## Al3NbO7 (C2221)
ML-r2SCAN, quasi-harmonic to first order results
αV/3 at room temperature (r2SCAN): 4.0 10⁻⁶/K

## Sc2Pd2In5 (C2/m)
ML-r2SCAN, quasi-harmonic to first order results
αV/3 at room temperature (r2SCAN): 15.3 10⁻⁶/K

## AlSc3P4 (Cm)
ML-r²SCAN results
direction-averaged coefficient of linear thermal expansion (CLTE) at room temperature: 7.0 10⁻⁶/K

## Zr3Hf3Dy2C4N4 (P6322)
ML-r²SCAN results
direction-averaged coefficient of linear thermal expansion (CLTE) at room temperature: 6.3 10⁻⁶/K

## ordered HfSn0.125Si0.875 (P-1)
ML-r2SCAN, quasi-harmonic to first order results
αV/3 at room temperature (r2SCAN): 7.9 10⁻⁶/K

## SeNbP (P-62m)
ML-r²SCAN results
direction-averaged coefficient of linear thermal expansion (CLTE) at room temperature: 8.4 10⁻⁶/K

## Sc8HfLa6Se8S14 (I-42m)
ML-r2SCAN, quasi-harmonic to first order results
αV/3 at room temperature (r2SCAN): 11.2 10⁻⁶/K

## BiNi (Fm-3m)
ML-r2SCAN, quasi-harmonic to first order results
αV/3 at room temperature (r2SCAN): 15.5 10⁻⁶/K

## ordered Mg0.8Cd0.2O (R-3m)
ML-r2SCAN, quasi-harmonic to first order results
αV/3 at room temperature (r2SCAN): 11.9 10⁻⁶/K

## Pd5YK2As2 (I4/mmm)
ML-r2SCAN, quasi-harmonic to first order results
αV/3 at room temperature (r2SCAN): 20.2 10⁻⁶/K

## Ti2Sc2N3 (C2/m)
ML-r2SCAN, quasi-harmonic to first order results
αV/3 at room temperature (r2SCAN): 6.7 10⁻⁶/K

## MnLaSi2 (P21/m)
ML-r2SCAN, quasi-harmonic to first order results
αV/3 at room temperature (r2SCAN): 12.2 10⁻⁶/K